Surrogate-model predictions

We ran ML-predicted r2SCAN+rVV10 on the P6$_{3}$/mmc Co (10$\bar{1}$0)/I4/mmm Bi$_{2}$O$_{2}$Se (101) interface (remark: this method failed a lab check: work of separation) and found that its work of separation per unit area is 1.6 J m-2.

We ran ML-predicted r2SCAN+rVV10 on the Pa$\bar{3}$ PdAs$_{2}$ (110)/Fddd Sc$_{2}$S$_{3}$ (001) interface (remark: this method failed a lab check: work of separation) and found that its work of separation per unit area is 0.7 J m-2.

When Fm-3m HgPo(100) on P6/mmm VB2(10-12) is calculated with ML-predicted r2SCAN+rVV10, the work of separation per unit area is 2.2 J m-2.

When Pm-3m PrB6(111) on Imm2 Cu2SnTe3(121) is calculated with ML-predicted r2SCAN+rVV10, the work of separation per unit area is 0.7 J m-2.

When the Pm$\bar{3}$m YAg (110)/R$\bar{3}$m RbErS$_{2}$ (0001) interface is calculated with ML-predicted r2SCAN+rVV10 (remark: this method failed a lab check: work of separation), the work of separation per unit area is 0.3 J m-2.

We ran ML-predicted r2SCAN+rVV10 on the Pm$\bar{3}$m BaSnO$_{3}$ (110)/F$\bar{4}$3m GaAs (110) interface and found that its work of separation per unit area is 1.4 J m-2.

When the C2/m SrBi$_{2}$O$_{4}$ (100)/P2$_{1}$/c As$_{2}$Se$_{3}$ (010) interface is calculated with ML-predicted r2SCAN+rVV10, the work of separation per unit area is 0.3 J m-2.

We ran ML-predicted r2SCAN+rVV10 on the I4/mcm CuAl$_{2}$ (110)/I4/mcm Ni$_{2}$B (110) interface and found that its work of separation per unit area is 4.1 J m-2.

When the R$\bar{3}$m RbHoO$_{2}$ (0001)/P6$_{3}$/mmc K$_{3}$Sb (0001) interface is calculated with ML-predicted r2SCAN+rVV10, the work of separation per unit area is 0.6 J m-2.

When P63/mmc RhTe(10-11) on P-3m1 BaMg2As2(0001) is calculated with ML-predicted r2SCAN+rVV10 (remark: this method failed a lab check: work of separation), the work of separation per unit area is 1.3 J m-2.

We ran ML-predicted r2SCAN+rVV10 on the F$\bar{4}$3m AlP (110)/R$\bar{3}$m SmSI (0001) interface and found that its work of separation per unit area is 0.2 J m-2.

When the Pnma Co$_{2}$Si (101)/Pnma IrGe (001) interface is calculated with ML-predicted r2SCAN+rVV10, the work of separation per unit area is 3.8 J m-2.

We ran ML-predicted r2SCAN+rVV10 on the F$\bar{4}$3m AlP (110)/I$\bar{4}$ ZnIn$_{2}$Se$_{4}$ (100) interface and found that its work of separation per unit area is 0.7 J m-2.

When Fm-3m LaS(100) on P-3m1 TiSe2(0001) is calculated with ML-predicted r2SCAN+rVV10, the work of separation per unit area is 1.6 J m-2.

We ran ML-predicted r2SCAN+rVV10 on the I4/mmm Y$_{2}$BiO$_{2}$ (101)/I4/mmm NbPd$_{3}$ (112) interface and found that its work of separation per unit area is 1.9 J m-2.

When the Pmc2$_{1}$ ScAlN$_{2}$ (110) [wurtzite (10-10)]/P4/nmm SrHCl (001) interface is calculated with ML-predicted r2SCAN+rVV10, the work of separation per unit area is 0.5 J m-2.